Output of a DFT surrogate (not first-principles results)

ML-r²SCAN+rVV10 run on Li2Ca4Ga4Cu2Se5S4 (F222) finished: mean lattice thermal conductivity with one isotope of each element at 300 K by the Boltzmann equation in r2SCAN = 1.44 W/(m K)
ML-r²SCAN+rVV10 run on amorphous Si23.8Zr7.3P2O67 (remark: a learned potential made the glass) finished: Young's modulus = 66 GPa
ML-r²SCAN+rVV10 with HSE06 band edges run on InPS4 (I-4), S(P) defect (remark: further charges may be stable) finished: transition level above valence band (0/-1) = 1.73 eV
ML-r²SCAN with HSE06's shift run on amorphous B72Cu19Ta9 oxide (remark: a learned potential made the glass; this method failed a lab check) finished: predicted Tauc gap = 4.86 eV
ML-r²SCAN run on Au4Cu3 (I4/mmm) finished: energy of formation = -0.02 eV per atom
ML-r²SCAN run on Mo3Ga on 6H-SiC(0001) finished: interface energy = 2.21 J/m²
ML-r²SCAN run on Cu5Mg2 (C2/c) finished: plasma frequency = 7.07 eV
ML-r²SCAN+U run on Co2Ca3O7 (Cmc21) finished: energy of formation = -2.13 eV per atom